Surrogate-model predictions

Calculations on a film of NiGe(001) on Ga2Te5(121) with surrogate r²SCAN+rVV10 (remark: this method failed a lab check: work of separation) yield a work of separation of 1.09 J/m².
With surrogate r²SCAN+rVV10, we obtain for a film of Nb(100) on Cd2GeAs4(001) (remark: this method failed a lab check: work of separation) a work of separation of 3.03 J/m².
Calculations on P63/mmc RhTe(10-10) on P63/mmc AuSn(10-11) with surrogate r²SCAN+rVV10 yield a work of separation of 1.19 J/m².
Calculations on a film of NaTmS2(0001) on SrIn2O4(100) with surrogate r²SCAN+rVV10 yield a work of separation of 1.03 J/m².